Estimates for ideal, clean interfaces

{"compound": "copper disulfide (100) (Pa-3) on a hafnium tritelluride (001) (P21/m) substrate", "method": "ML-estimated r2SCAN+rVV10", "interfacial work of separation [J/m2]": 0.31}
{"compound": "molybdenum monoboride (001) (I41/amd) on a dimolybdenum nitride (001) (I41/amd) substrate", "method": "ML-estimated r2SCAN+rVV10", "interfacial work of separation [J/m2]": 4.53}
{"compound": "nickel disilicide (110) (Fm-3m) on a cadmium diphosphide (100) (Pna21) substrate", "method": "ML-estimated r2SCAN+rVV10", "remark": "this method failed a lab check: work of separation", "interfacial work of separation [J/m2]": 0.99}
{"compound": "NbIr3(100) (Pm-3m) on a tungsten disulfide (0001) (P63/mmc) substrate", "method": "ML-estimated r2SCAN+rVV10", "remark": "this method failed a lab check: work of separation", "interfacial work of separation [J/m2]": 1.62}
{"compound": "In(101) on Al-ended Nb2AlC(0001) (211 MAX structure)", "method": "ML-estimated r2SCAN+rVV10", "remark": "this method has passed no lab check, and failed one on pairs that react", "interfacial work of separation [J/m2]": 1.8}
{"compound": "P63/mmc Mo2GaC(0001) on P42/nmc ZrO2(001)", "method": "ML-estimated r2SCAN+rVV10", "remark": "this method failed a lab check: work of separation", "interfacial work of separation [J/m2]": 2.39}
{"compound": "Ru2B3(10-11) (P63/mmc) on a lanthanum monoselenide (100) (Fm-3m) substrate", "method": "ML-estimated r2SCAN+rVV10", "interfacial work of separation [J/m2]": 2.2}
{"compound": "cadmium fluoride (111)/rhodium(111) interface", "method": "ML-estimated r2SCAN+rVV10", "remark": "this method failed a lab check: a work of adhesion's change between two substrates", "interfacial work of separation [J/m2]": 0.98}